Estimates, from a fitted model

Columns: ML-estimated fundamental gap [eV]; ML-estimated Young's modulus [GPa]; ML-estimated enthalpy of formation [eV atom⁻¹]
Li3GaP2O8: 6.85, 90, -2.6
Ga<sub>0.94</sub>Fe<sub>0.06</sub>Cl<sub>3</sub> (C2/m): 4.03, 14, -1.3
Ca<sub>3</sub>Ga<sub>2</sub>As<sub>4</sub> (C2/c): 1.22, 78, -0.9
NaNdO<sub>2</sub>: 5.09, 120, -3.0
Nd<sub>5</sub>As<sub>2</sub>O<sub>10</sub>Br: 3.58, 110, -3.1
Cu<sub>1.31</sub>Zn<sub>0.69</sub>P<sub>2</sub>O<sub>7</sub>: 2.99, 120, -2.1
CuBrS<sub>3</sub>: 1.89, 28, -0.20
SrAl2GeSe6 (R3): 2.47, 51, -1.1
BaClBr: 6.85, 36, -2.8
Ag6 I5 Pr1 S1: 1.69, 28, -0.61
Bi<sub>2</sub>Te<sub>2.9</sub>S<sub>0.1</sub>: 0.19, 47, -0.16
Ta0.97O0.03S3: 0.77, 67, -1.0
MgSnS2: 1.78, 65, -1.0
RbLa<sub>0.95</sub>Y<sub>0.05</sub>S<sub>2</sub>: 3.79, 59, -2.1
Gd6Mn2Ni3O16: 1.75, 190, -2.8
LiNb<sub>0.2</sub>Ta<sub>0.8</sub>O<sub>3</sub>: 4.17, 190, -2.9